Note: every value here is a machine-learned estimate of the named method's result; none was calculated or measured. Some random noise has been added.

Result for the Ru interstitial at the interface of Ni2In3 on Si(001) (remark: an idealized interface), ML-estimated r2SCAN level, interface segregation energy: -1.91 eV.
For a substitutional Ga atom placed at the CoSi-on-Ge(001) interface (remark: an idealized interface), ML-estimated r2SCAN gives the solute segregation energy (energy with the dopant at its preferred interface site less that with it in the semiconductor) as about -0.41 eV.
At the ML-estimated r2SCAN level, the solute segregation energy (energy with the dopant at its preferred interface site less that with it in the semiconductor) for an interstitial vanadium atom at an interface site in the amorphous Tm0.7Al0.3O0.91N0.39/SiGe3(001) stack (remark: an idealized interface; a learned potential made the glass) is -6.0 eV.
The ML-estimated r2SCAN functional places the segregation energy for substitutional Te on the Ge site at the interface of Ni3Si (Cu3Au type) on Ge(110) (remark: an idealized interface) at -2.5 eV.
ML-estimated r2SCAN puts the segregation energy (energy change on moving the dopant from inside the semiconductor to its most stable interface site) for an extra Zr atom between lattice sites at the buried interface of ZrSi2 (C49)-covered Ge(001) (remark: an idealized interface) at about -2.62 eV.
The predicted bulk-to-interface transfer energy (dopant energy at the best interface site minus that in the semiconductor) for an extra Li atom between lattice sites at the interface between amorphous Sc0.9Al0.1O1.5 and Si(001) (remark: an idealized interface; a learned potential made the glass), using ML-estimated r2SCAN, is -1.84 eV.
For reference, the ML-estimated r2SCAN bulk-to-interface transfer energy (dopant energy at the best interface site minus that in the semiconductor) for P on the Ge sublattice at the buried interface of RhTe2-covered Ge(110) (remark: an idealized interface) is -1.3 eV.
This section concerns the Er3Si5/Ge(001) heterointerface hosting Se substituting for Ge (remark: an idealized interface), whose segregation energy in ML-estimated r2SCAN is -3.3 eV.
We consider Mg on the Si sublattice at the interface between Ba and SiGe(110) (remark: an idealized interface), for which the ML-estimated r2SCAN interfacial dopant segregation energy is -2.3 eV.
Applied to the vanadium interstitial placed at the LaSn3-on-Si(001) interface (remark: an idealized interface), ML-estimated r2SCAN gives the segregation energy (best interface site versus semiconductor bulk, negative values favour pile-up) as -1.3 eV.
Within the ML-estimated r2SCAN approximation, the solute segregation energy (energy with the dopant at its preferred interface site less that with it in the semiconductor) for the Zn-on-Si substitution at the interface of Si(111) with an overlayer of Os (remark: an idealized interface) takes the value about -1.75 eV.
If you need the best-site segregation energy for a substitutional Al atom at the interface between Nb3Ga2 and SiGe(110) (remark: an idealized interface), ML-estimated r2SCAN gives -0.74 eV.
[ML-estimated r2SCAN] The interfacial segregation energy (energy at the preferred interface site, taking the semiconductor interior as zero) for As at a site normally held by Si where Ti3Rh5 meets Si(111) (remark: an idealized interface) is -1.0 eV.
